Machine-learning estimates, not calculations

Crystal; Symmetry; Case; Method; Migration barrier [eV]
3C-silicon carbide; F-43m; silicon-vacancy-assisted migration of silicon-site barium, charge state -2; estimated r2SCAN meta-GGA; 4.54
θ-aluminum oxide; C2/m; sulfur diffusing interstitially, charge state +2; ML-estimated r2SCAN meta-GGA; 0.68